Estimates for ideal, clean interfaces

cubic BaSnO₃ (110)/cubic CoO (100) interface by ML-predicted r²SCAN+rVV10 -> work of separation 1.23 J/m²
Fm-3m Ac(100) on Fm-3m Ca(100) by ML-predicted r²SCAN+rVV10 -> work of separation 1.33 J/m²
hexagonal Ti₂AlC (0001)/D03 LaMg₃ (110) interface by ML-predicted r²SCAN+rVV10 -> work of separation 2.73 J/m²
P63/mmc Ta2AlC(0001) on Pm-3m HoHg(110) by ML-predicted r²SCAN+rVV10 -> work of separation 3.3 J/m²
tetragonal HfSiS (001)/face-centered cubic Au (111) interface by ML-predicted r²SCAN+rVV10 -> work of separation 0.76 J/m²
P-6m2 MoP(0001) on Fm-3m ThSe(100) by ML-predicted r²SCAN+rVV10 -> work of separation 2.7 J/m²
trigonal AgScSe₂ (10-14)/orthorhombic K₂Se₃ (010) interface by ML-predicted r²SCAN+rVV10 -> work of separation 0.77 J/m²
cubic NbN (100)/orthorhombic Ag₃Sn (100) interface by ML-predicted r²SCAN+rVV10 -> work of separation 1.38 J/m²